Surrogate-model predictions

Formula & Symmetry & System & Method & Result \\
\hline
bixbyite In$_2$O$_3$ & Ia-3 & scandium-on-indium substitution paired with a molybdenum-on-indium substitution & estimated HSE06 & pairing energy for (Mo$_{\mathrm{In}}$-Sc$_{\mathrm{In}}$)$^{+3}$ formed from Mo$_{\mathrm{In}}^{+3}$ + Sc$_{\mathrm{In}}^{0}$ (positive = bound) 0.15 eV \\
wurtzite GaN & P63mc & Mo on Ga's site next to Si on Ga's site & ML-predicted HSE06 & pairing energy for p-type limit, E$_F$ = E$_v$ (positive = bound) -1.44 eV \\
HfO2 & Pca21 & Lu on Hf's site next to Sn on Hf's site & estimated HSE06 & pairing energy for (Lu$_{\mathrm{Hf}}$-Sn$_{\mathrm{Hf}}$)$^{-3}$ formed from Lu$_{\mathrm{Hf}}^{-1}$ + Sn$_{\mathrm{Hf}}^{-2}$ (positive = bound) -0.18 eV \\
ZnTe & F-43m & vacancy of Te next to interstitial K & ML-HSE06 & pairing energy for neutral defects (positive = bound) 0.5 eV \\